Surrogate-model predictions

- diamond cubic Si (Fd-3m), O_Si-S_Si pair: ML-predicted HSE06 (remark: shallow levels aren't counted) transition level above valence band (+1/0) 0.8 eV
- cubic BAs (F-43m), Ba on B's site next to Te on As's site: surrogate HSE06 (remark: shallow levels aren't counted) transition level for +2/+1 relative to the VBM 0.17 eV
- ferroelectric orthorhombic HfO2, Li on Hf's site next to W on Hf's site: surrogate HSE06 (remark: shallow levels aren't counted) +1/-1 level relative to the VBM 1.32 eV
- wurtzite AlN, complex of carbon substituting for nitrogen and an extra, interstitial chlorine atom: surrogate HSE06 (remark: shallow levels aren't counted) +3/+2 level relative to the VBM 0.27 eV
- α-quartz SiO2, V_O-K_i complex: surrogate HSE06 (remark: shallow levels aren't counted) (+3/+1) level measured from the valence band maximum 1.79 eV
- 2H-WSe2 (P63/mmc), Mn interstitial paired with an O_i interstitial: ML-estimated HSE06 (remark: shallow levels aren't counted) 0/-1 charge-state transition energy above the VBM 1.35 eV
- 4H-SiC, F_C-O_Si complex: ML-predicted HSE06 (remark: shallow levels aren't counted) (+1/0) level measured from the valence band maximum 2.28 eV
- beta-Ga2O3 (C2/m), Mo on the Ga sublattice adjacent to Sn substituting for Ga: surrogate HSE06 (remark: shallow levels aren't counted) E(+3/+2) − E_VBM 1.71 eV
- fluorite CeO2, P_O substitution beside Ge on the Ce site: estimated HSE06 (remark: shallow levels aren't counted) +5/+3 charge-state transition energy above the VBM 1.65 eV
- zinc-blende SiGe (F-43m), Bi on Si's site next to P on Si's site, an ordered alloy: ML-estimated HSE06 (remark: shallow levels aren't counted) (+2/0) level measured from the valence band maximum 0.73 eV
- bixbyite Sc2O3, Br on O's site next to interstitial Cr: ML-estimated HSE06 (remark: shallow levels aren't counted) +2/+1 ionization level above the VBM 3.8 eV
- anatase TiO2, nearest-neighbour configuration of a single Ti vacancy and C occupying one O site: surrogate HSE06 (remark: shallow levels aren't counted) transition level above valence band (+2/0) 2.98 eV
- sapphire (Al2O3), As on O's site next to Fe on Al's site: ML-predicted HSE06 (remark: shallow levels aren't counted) ε(+3/+2) above the valence band maximum 1.4 eV
- beta-Si3N4, C at a Si site paired with S at a N site: ML-estimated HSE06 (remark: shallow levels aren't counted) +1/0 level relative to the VBM 3.13 eV
- rock-salt MgO, yttrium atom occupying a magnesium site paired with a Cr_i interstitial: surrogate HSE06 (remark: shallow levels aren't counted) 0/-1 level relative to the VBM 6.34 eV
- bixbyite Y2O3, substitutional Fe on the Y sublattice next to an Y vacancy: ML-HSE06 (remark: shallow levels aren't counted) transition level above valence band (+2/+1) 0.63 eV
- argutite (GeO2), Y occupying one Ge site and one Ca atom in place of a host Ge atom side by side: surrogate HSE06 (remark: shallow levels aren't counted) thermodynamic charge transition level (-2/-3) from the valence band 1.97 eV
- HfSiO4 (I41/amd), complex of the Hf monovacancy and a single Cd atom replacing Si at nearest-neighbour separation: ML-HSE06 (remark: shallow levels aren't counted) thermodynamic charge transition level (-3/-4) from the valence band 2.68 eV
- c-BN, Zr_B-V_N complex: surrogate HSE06 (remark: shallow levels aren't counted) +2/+1 charge-state transition energy above the VBM 2.3 eV
- bixbyite In2O3, nearest-neighbour pair of C substituting for O and an empty In lattice site: surrogate HSE06 (remark: shallow levels aren't counted) transition level for +3/+2 relative to the VBM 2.21 eV
- rhombohedral LaAlO3, Mg_Al substitution beside boron at a lanthanum site: surrogate HSE06 (remark: shallow levels aren't counted) ε(-1/-3) − E_V 4.66 eV
- crystalline InGaZnO4, with Ga and Zn ordered in rows, Ag_In-Li_i complex: estimated HSE06 (remark: shallow levels aren't counted) energy of the 0/-1 transition above the valence band top 0.92 eV
- wurtzite GaN, Mo at a site normally held by Ga with Ge occupying one Ga site as its nearest neighbour: ML-estimated HSE06 (remark: shallow levels aren't counted) transition level for +4/+3 relative to the VBM 0.3 eV
- rutile SnO2 (P42/mnm), complex of substitutional Si on the Sn site and one Ti atom in place of a host Sn atom at nearest-neighbour separation: surrogate HSE06 (remark: shallow levels aren't counted) transition level above valence band (+2/+1) 0.2 eV